Surrogate-model predictions

ML-estimated r²SCAN+rVV10 predicts that C2/m Pt3Si(110) on P6222 NbGe2(10-10) has a work of separation of 3.21 J/m2. ML-estimated r²SCAN+rVV10 predicts that Mg$_{2}$NF(101) grown on PbI$_{2}$(0001) [4H polytype] has a work of separation of 0.32 J/m2. ML-estimated r²SCAN+rVV10 predicts that Sn(110) grown on SrN$_{6}$(011) (remark: this method failed a lab check: work of separation) has a work of separation of 0.3 J/m2. ML-estimated r²SCAN+rVV10 predicts that trigonal La$_{2}$O$_{3}$(0001) grown on Ga$_{2}$Te$_{5}$(100) has a work of separation of 0.4 J/m2. ML-estimated r²SCAN+rVV10 predicts that P21/m Ir4Si5(001) on F-43m AlAs(100) (remark: this method failed a lab check: work of separation) has a work of separation of 2.41 J/m2. ML-estimated r²SCAN+rVV10 gives Nb$_{5}$Si$_{3}$(100) grown on tetragonal MoO$_{2}$(001) a work of separation of 3.06 J/m2. ML-estimated r²SCAN+rVV10 gives Nb$_{2}$B$_{3}$(010) grown on Ti(10-10) a work of separation of 4.42 J/m2. ML-estimated r²SCAN+rVV10 gives Pm-3m YAg(111) on Fm-3m Co2FeAl(111) a work of separation of 3.39 J/m2. ML-estimated r²SCAN+rVV10 predicts that Ru(0001) on Si2N2O(010) (sinoite structure) (remark: this method failed its lab check) has a work of separation of 2.55 J/m2. ML-estimated r²SCAN+rVV10 gives ScAs(100) grown on HfB$_{2}$(11-20) a work of separation of 2.26 J/m2. ML-estimated r²SCAN+rVV10 gives YMg(100) grown on CuSe$_{2}$(001) a work of separation of 4.76 J/m2. ML-estimated r²SCAN+rVV10 gives Gd$_{2}$BiO$_{2}$(001) grown on NiB(111) a work of separation of 2.59 J/m2. ML-estimated r²SCAN+rVV10 predicts that Ni(111) on a Co-terminated CoSi(111) substrate (remark: this method has passed no lab check, and failed one on pairs that react) has a work of separation of 4.12 J/m2. ML-estimated r²SCAN+rVV10 gives I-42d CuBS2(101) on Cmcm Sr3Sn2O7(100) a work of separation of 0.83 J/m2. ML-estimated r²SCAN+rVV10 predicts that Ba$_{2}$HfS$_{4}$(001) grown on Ar(100) has a work of separation of 0.09 J/m2. ML-estimated r²SCAN+rVV10 predicts that Nb(111) grown on CuS$_{2}$(100) has a work of separation of 5.06 J/m2. ML-estimated r²SCAN+rVV10 gives Cmcm SnSe(010) on Fm-3m NaCl(100) a work of separation of 0.26 J/m2. ML-estimated r²SCAN+rVV10 predicts that SiTe$_{2}$(0001) grown on TeO$_{2}$(110) (remark: this method failed a lab check: work of separation) has a work of separation of 0.22 J/m2. ML-estimated r²SCAN+rVV10 predicts that AlB2-type YSi$_{2}$(10-10) grown on LaPt$_{2}$(111) has a work of separation of 2.95 J/m2. ML-estimated r²SCAN+rVV10 gives P63/mmc Ru(10-11) on Pnma ZrPtGe(001) a work of separation of 4.39 J/m2. ML-estimated r²SCAN+rVV10 predicts that Pt(111) on a B-terminated ScB$_{2}$(0001) substrate (remark: this method has passed no lab check, and failed one on pairs that react) has a work of separation of 4.76 J/m2. ML-estimated r²SCAN+rVV10 gives Re(0001) on a N-terminated ε-TaN-type TaN(11−21) substrate (remark: this method has passed no lab check, and failed one on pairs that react) a work of separation of 3.55 J/m2. ML-estimated r²SCAN+rVV10 gives MgB$_{2}$(10-11) grown on InSb(110) (remark: this method failed a lab check: work of separation) a work of separation of 0.97 J/m2. ML-estimated r²SCAN+rVV10 gives Mo$_{2}$N(001) grown on Al(111) a work of separation of 2.68 J/m2.